{"compound": "KNaHfS3", "space_group": "C2/m, monoclinic", "system": "single Hf ↔ K site swap, charge: 0", "method": "ML-r2SCAN", "formation energy of a close antisite pair [eV]": 2.8}